According to ML-DFT (r2SCAN), Hf$_{8}$Ti$_{8}$C$_{8}$SN$_{2}$ (space group Pnma) has an unscreened intraband plasma energy of 2.43 eV.